A fitted model's guesses.

Compound; Symmetry; Method; Debye temp. (from avg. phonon frequency) [K]
Co2Zr3Ge; Fd-3m; ML-DFT-r2SCAN; 312